formula  symmetry  system  theory  remark  result
Ag$_2$BeSnTe$_4$  I$\bar{4}$  Cr substitutional on Sn (CrSn), growth conditions giving the lowest defect formation energy  ML-r2SCAN+rVV10 with HSE06 band edges  further charges may be stable  defect formation energy at the valence band maximum (q = -1) 1.86 eV
ZnBeSe$_2$  I$\bar{4}$2d  -  ML-r2SCAN meta-GGA  -  ω$_{LO}$,max 523 cm⁻¹